amorphous Mg57Sn23Ge20 oxide by ML-r2SCAN+rVV10 (remark: a learned potential made the glass) => Young's modulus 119 GPa